ML estimates for known or invented materials

With ML-r²SCAN, we obtain for a NiWB4(10-12) slab (P6/mmm, no. 191) a surface energy of 1.81 J/m².

Calculations on the (100) surface of ScVSiMoIr7 (Amm2) with ML-LDA yield a surface energy of 2.67 J/m².